Rough figures, taken from calculations and perturbed at random

m-HfO2, W_Hf-S_O complex by approximate HSE (remark: S_O–W_Hf(+6) may not be converged; the host may rearrange around S_O–W_Hf(+6); a level of S_O–W_Hf may be missing) → transition level below conduction band (+6/+4) 4.42 eV